Calculated results with some random noise added

[approximate HSE] α-aluminum(III) oxide in R-3c, No. 167, pair made of substitutional silicon on the aluminum site and substitutional carbon on the aluminum site (remark: C_Al–Si_Al(-2) has rearranged away from the named sites; the host may rearrange around C_Al–Si_Al(-2)): (−1/−2) thermodynamic transition level below the conduction band edge = 2.65 eV
[approximate HSE] monoclinic hafnium(IV) oxide in P21/c, No. 14, pair made of an oxygen interstitial and substitutional tin on the hafnium site: (+2/+1) thermodynamic transition level below the conduction band edge = 4.75 eV